Surrogate-model predictions

theta-Al2O3, 1NN complex of substitutional Na on the Al site with the Na_i defect by ML-estimated HSE06 => complex binding energy, Na_Al(-1) + Na_i(+1) → Na_Al–Na_i(0) 1.06 eV
monoclinic HfO2, Y on Hf's site next to interstitial Be by ML-estimated HSE06 => charge-conserving binding energy for Y_Hf(-1) + Be_i(+2) → Y_Hf–Be_i(+1) 0.66 eV
zinc-blende GaAs, Zn occupying one Ga site directly beside Ag occupying one Ga site by ML-estimated HSE06 => binding energy (positive if they attract) (between neutral defects) 0.17 eV
HfZrO4 (Pc), substitutional Ga on the Zr sublattice next to a Fe interstitial, an ordered alloy by ML-HSE06 (remark: shallow levels aren't counted) => E(-1/-3) − E_VBM 5.26 eV
zinc-blende InP (F-43m), Ga at an In site next to an O atom occupying a P site by ML-HSE06 => binding energy (positive if they attract) (between neutral defects) 0.12 eV
HfSiO4 (I41/amd), interstitial Nb atom [+5], zircon-type by ML-predicted r2SCAN => activation energy for migration 1.27 eV
SrTiO3 (I4/mcm), interstitial Ge diffusion, tetragonal, charge 0 by ML-estimated r2SCAN => energy barrier for diffusion (excluding formation) 0.99 eV
zinc-blende GaP, zinc substituting for gallium beside hafnium substituting for gallium by ML-estimated HSE06 => Fermi-level-dependent binding energy at mid-gap 0.39 eV